Values estimated by a neural network for known or invented materials

[ML-HSE] La2(SeO3)3 (I-43m): reflectivity below the band gap = 0.082
[ML-HSE] triclinic MgGeP₄O₁₂ (No. 2): reflectivity below the band gap = 0.0553
[ML-r²SCAN] orthorhombic MgIrO₃ (No. 62): reflectivity below the band gap = 0.346
[ML-HSE] Cu2NiGeO5 (C2/m): reflectivity below the band gap = 0.111
[ML-HSE] rhombohedral SrCa₂Al₂PbBr₁₄ (No. 160): reflectivity below the band gap = 0.075
[ML-r²SCAN] tetragonal AgAlZrO₄ (No. 82): reflectivity below the band gap = 0.083
[ML-HSE] orthorhombic ZnAlON (No. 29): reflectivity below the band gap = 0.108
[ML-r²SCAN] rhombohedral KZr₂(NbO₄)₃ (No. 167): reflectivity below the band gap = 0.123
[ML-r²SCAN+U and HSE06] rhombohedral FeSb₃(AsO₄)₆ (No. 146): reflectivity below the band gap = 0.072
[ML-r²SCAN+U and HSE06] triclinic MgMoO₃ (No. 2): reflectivity below the band gap = 0.167
[ML-r²SCAN] orthorhombic BaDyAgSeS₂ (No. 63): reflectivity below the band gap = 0.177
[ML-HSE] hexagonal lithium diselenide (No. 194): reflectivity below the band gap = 0.170
[ML-r²SCAN+U and HSE06] monoclinic Cs₂Cr₃Cl₂F₆ (No. 14): reflectivity below the band gap = 0.0531
[ML-HSE] trigonal Na₂BaMg(PO₄)₂ (No. 147): reflectivity below the band gap = 0.0567
[ML-r²SCAN] monoclinic Ho₂GeO₅ (No. 15): reflectivity below the band gap = 0.091
[ML-HSE] triclinic SrH₄As₂O₆ (No. 2): reflectivity below the band gap = 0.0631
[ML-HSE] NpAg2C8Br8O5 (P21/c): reflectivity below the band gap = 0.084
[ML-HSE] monoclinic KSn₂H₃S₂O₁₀ (No. 12): reflectivity below the band gap = 0.069
[ML-HSE] tetragonal K₂CrO(P₂O₇) (No. 100): reflectivity below the band gap = 0.0526
[ML-r²SCAN+U and HSE06] orthorhombic cobalt sulfate (No. 63): reflectivity below the band gap = 0.0678
[ML-HSE] tetragonal LiInTiO₄ (No. 129): reflectivity below the band gap = 0.112
[ML-HSE] Ca4Cu2O7 (P21/c): reflectivity below the band gap = 0.163
[ML-r²SCAN] trigonal Ba₆Ca₄V₆O₂₅ (No. 147): reflectivity below the band gap = 0.093
[ML-r²SCAN+U and HSE06] Sr2MnGaO5 (Fmmm): reflectivity below the band gap = 0.108